crystal & symmetry & system & functional & result \\
\hline
Co-Cl boracite (Co$_3$B$_7$O$_{13}$Cl) & R3c, No. 161 & 300 K & ML-r²SCAN+U & isotopically pure lattice thermal conductivity 9.1 W/m-K \\
Ag$_2$Na$_2$K$_2$SbP & Amm2, No. 38 & 300 K & ML-r²SCAN & isotopically pure lattice thermal conductivity 0.97 W/m-K \\
Ag$_2$Co$_2$Cr$_6$Ra$_3$GeO$_{24}$ & I-4, No. 82 & 300 K & ML-r²SCAN+U & isotopically pure lattice thermal conductivity 1.03 W/m-K \\
erbium tantalate (ErTaO$_4$) & Cc, No. 9 & 300 K & ML-r²SCAN & isotopically pure lattice thermal conductivity 4.5 W/m-K \\
barium manganese carbonate (BaMn(CO$_3$)$_2$) & R-3, No. 148 & 300 K & ML-r²SCAN+U & isotopically pure lattice thermal conductivity 1.67 W/m-K \\
CsSr2TaO5 & Immm & at 300 K & ML-r²SCAN & isotopically pure lattice thermal conductivity 3.3 W/m-K \\
Rb2BeSiS4 & P-1 & at 300 K & ML-r²SCAN & isotopically pure lattice thermal conductivity 1.11 W/m-K \\
CeAsP$_4$ & P2$_1$/m, No. 11 & - & ML-r²SCAN & κ$_L$ (avg., isotopically pure, 300 K, r2SCAN-BTE) 4.8 W/m-K \\
KHfO$_5$As & Pna2$_1$, No. 33 & 300 K & ML-r²SCAN & isotopically pure lattice thermal conductivity 1.20 W/m-K \\
TaV2O6 & P1 & - & ML-r²SCAN & κ$_L$ (avg., isotopically pure, 300 K, r2SCAN-BTE) 9.5 W/m-K \\
NiGeGaF$_6$ & C2/c, No. 15 & 300 K & ML-r²SCAN+U & isotopically pure lattice thermal conductivity 1.08 W/m-K \\
MgCu2BP5 & #2 & - & ML-r²SCAN & κ$_L$ (avg., isotopically pure, 300 K, r2SCAN-BTE) 2.80 W/m-K \\
AsP$_3$O$_8$ & Cm, No. 8 & 300 K & ML-r²SCAN+U & isotopically pure lattice thermal conductivity 2.15 W/m-K \\
SmAcTe$_3$ & Pnma, No. 62 & - & ML-r²SCAN & κ$_L$ (avg., isotopically pure, 300 K, r2SCAN-BTE) 1.11 W/m-K \\
NaTe$_2$ & Pa-3, No. 205 & temperature: 300 & ML-r²SCAN & κ$_L$ (avg., isotopically pure, 300 K, r2SCAN-BTE) 0.47 W/m-K \\
PbNa$_4$S$_4$ & P-42$_1$c, No. 114 & - & ML-r²SCAN & κ$_L$ (avg., isotopically pure, 300 K, r2SCAN-BTE) 0.95 W/m-K \\
In$_2$Ba$_4$Te$_2$S$_5$ & P-1, No. 2 & 300 K & ML-r²SCAN+rVV10 & isotopically pure lattice thermal conductivity 0.94 W/m-K \\
GaPSeS3 & P1 & at 300 K & ML-r²SCAN+rVV10 & isotopically pure lattice thermal conductivity 6.0 W/m-K \\
In2GeSe & I-42d & - & ML-r²SCAN & κ$_L$ (avg., isotopically pure, 300 K, r2SCAN-BTE) 6.4 W/m-K \\
LaTlF$_4$ & Pnma, No. 62 & temperature: 300 & ML-r²SCAN & κ$_L$ (avg., isotopically pure, 300 K, r2SCAN-BTE) 1.05 W/m-K \\
C$_{12}$H$_{15}$NO & P2$_1$, No. 4 & 300 K & ML-r²SCAN+rVV10 & isotopically pure lattice thermal conductivity 1.61 W/m-K \\
ordered Mg$_{0.5}$Zn$_{0.5}$Te & Pmn2$_1$, No. 31 & 300 K & ML-r²SCAN+rVV10 & isotopically pure lattice thermal conductivity 11.0 W/m-K \\
Ba2NaSc2As2O12 & P-1 & at 300 K & ML-r²SCAN & isotopically pure lattice thermal conductivity 1.63 W/m-K \\
Ir$_3$CO$_8$ & P-43m, No. 215 & 300 K & ML-r²SCAN & isotopically pure lattice thermal conductivity 30.4 W/m-K \\
BiBa$_3$RbO$_6$ & R-3c, No. 167 & 300 K & ML-r²SCAN & isotopically pure lattice thermal conductivity 2.54 W/m-K \\
SnCaRa & Pnma, No. 62 & 300 K & ML-r²SCAN & isotopically pure lattice thermal conductivity 1.46 W/m-K \\
CaRuO3 & C2/m & at 300 K & ML-r²SCAN & isotopically pure lattice thermal conductivity 15.9 W/m-K \\
La3AlVS7 & P63 & temperature: 300 & ML-r²SCAN+D4 & κ$_L$ (avg., isotopically pure, 300 K, r2SCAN-BTE) 2.24 W/m-K \\
Ti$_6$La$_5$Ge$_9$N$_{25}$ & C2, No. 5 & 300 K & ML-r²SCAN & isotopically pure lattice thermal conductivity 2.95 W/m-K \\
AgSr$_2$KF$_8$ & C2/m, No. 12 & 300 K & ML-r²SCAN & isotopically pure lattice thermal conductivity 2.04 W/m-K \\
RbCoF3 & Pm-3m & at 300 K & ML-r²SCAN+U & isotopically pure lattice thermal conductivity 4.2 W/m-K \\
Bi$_2$Y$_2$Te$_4$Se & P-3m1, No. 164 & - & ML-r²SCAN+rVV10 & κ$_L$ (avg., isotopically pure, 300 K, r2SCAN-BTE) 2.03 W/m-K \\